Approximate values from a learned model for possibly hypothetical materials (not simulated directly).

ML-r2SCAN with HSE06's shift run on a-Al42Se22Ta36 (remark: a learned potential made the glass; this method failed a lab check) finished: estimated Tauc gap = 2.48 eV
ML-HSE run on K3SnTe3 in P21/c, monoclinic finished: electronic permittivity = 5.07
ML-r²SCAN run on Al2Ge4O11 in P-1 finished: formation energy = -2.20 eV per atom
ML-HSE run on a-Si0.56Mg0.44OxNy (N/(N+O) = 0.16) (remark: a learned potential made the glass) finished: estimated gap with tail states = 4.49 eV
ML-r2SCAN, from the Fermi surface run on FeNiAg2 in I4/mmm, tetragonal finished: mean plasma frequency = 6.23 eV
ML-r2SCAN+rVV10 run on CoAl(110)/Sr-terminated cubic perovskite-type SrVO3(001) interface (remark: this method failed a lab check) finished: work of separation = 1.07 J/m²
ML-r2SCAN+rVV10 run on a-Y0.86B0.08Nb0.06OxNy (N/(N+O) = 0.12) (remark: a learned potential made the glass) finished: Young's modulus = 108 GPa
an ML model of a dielectric-dependent hybrid + SOC run on LaGaO3/Sr0.5Pb0.5Zr0.25Hf0.75O3, pseudomorphic on BaZrO3(001) (remark: this method failed a lab check) finished: electron barrier from the first layer into the second = 0.14 eV
ML-HSE06 + SOC run on Si0.875Ge0.03125Sn0.09375/SiSn (12.5% Sn), pseudomorphic on Si0.25Ge0.75(110) (remark: this method failed a lab check) finished: hole barrier from the first layer into the second = -0.05 eV
ML-r2SCAN on a learned potential's paths run on WO2(TeO3) in Cc, monoclinic, V_W migration, ion charge: 2, path: the easiest finished: migration barrier = 2.46 eV
ML-HSE run on CaGaZnTaO6 in Pc finished: estimated band gap = 5.43 eV
ML-r2SCAN+rVV10 with HSE06 band edges run on Fm-3m Au(111) on Fm-3m SrF2(110) (remark: this method failed a lab check) finished: electron barrier = 4.79 eV
ML-r2SCAN+rVV10 run on CdAsSb in Pna21, temperature: 300 finished: mean lattice thermal conductivity with one isotope of each element at 300 K by the Boltzmann equation in r2SCAN = 3.2 W/(m K)
an ML model of a dielectric-dependent hybrid + SOC run on Sr0.5Ca0.5HfO3/LaAl0.5Sc0.5O3, pseudomorphic on BiYO3(001) (remark: this method failed a lab check) finished: electron barrier from the first layer into the second = 0.10 eV
ML-r2SCAN+rVV10 run on Rb2PoSe4 in C2/m, monoclinic finished: hole mass = 0.78 m_e
ML-r2SCAN+rVV10 run on K2CeBr2Cl4 in C2/m, monoclinic finished: hole mass = 3.5 m_e
an ML model of a dielectric-dependent hybrid + SOC run on β-Al0.5In0.5GaO3/β-Al1.25In0.5Ga0.25O3, pseudomorphic on β-Ga2O3(−201) (remark: this method failed a lab check) finished: hole barrier from the first layer into the second = 0.32 eV
ML-HSE run on Ag2ZrF8 in P-3m1 finished: estimated band gap = 2.42 eV
ML-r2SCAN+rVV10 run on NaInS2 in P-4, tetragonal (remark: without LO-TO splitting) finished: highest zone-center phonon frequency = 327 cm⁻¹
ML-r²SCAN run on Mg8In5Ag in I-4 finished: plasma frequency = 4.59 eV
ML-r2SCAN+rVV10 run on cubic BaMoO3(100)/trigonal SrMg2Sb2(10-11) interface (remark: this method failed a lab check) finished: work of separation = 1.26 J/m²
ML-r²SCAN run on Cu22Mo72Si6 metallic glass (remark: a learned potential made the glass) finished: formation energy = 0.26 eV/atom
ML-r²SCAN run on Sc2NiPt3Si2 in P3m1, trigonal finished: estimated band gap = 0.00 eV
ML-r2SCAN+rVV10 run on LuOBr homobilayer (remark: this method failed a lab check) finished: work of separation = 0.272 J/m²
ML-r²SCAN run on Mg2Cu9Au in P-6m2 finished: resistivity at 300 K = 4.36 μΩ cm
ML-HSE run on a-Ga16Se30Si7Te47 (remark: a learned potential made the glass) finished: estimated gap without tail states = 1.52 eV
ML-r2SCAN+rVV10 with HSE06 band edges run on orthorhombic perovskite YScO3(001)/SiC(100) (F-43m) stack finished: valence offset (film less substrate) = -2.43 eV
ML-r2SCAN+rVV10 with HSE06 band edges run on Sr3Si2As4 in C2/c, As vacancy (remark: further charges may be stable) finished: transition level above valence band (+1/0) = 1.44 eV
ML-r²SCAN run on ErCoSn in Pnma finished: bulk modulus = 84 GPa
ML-r²SCAN run on Ti solute in Ru at 550 K finished: free energy of segregation to grain boundaries = -0.28 eV
ML-r²SCAN run on Mg24ZnAg7 in P6322, hexagonal finished: bulk modulus = 51.2 GPa
ML-r²SCAN run on Cs4NiAu2 in Pnma, orthorhombic finished: estimated band gap = 0.00 eV